Surrogate-model predictions for real and hypothetical materials:

1. platinum(111)–lead tungstate (001) interface: ML-r2SCAN+rVV10 with HSE06 band edges electron injection barrier 2.17 eV
2. iridium in Fm-3m, isolated Sn impurity: ML-DFT (r2SCAN) heat of solution ΔH_sol from the pure element 0.57 eV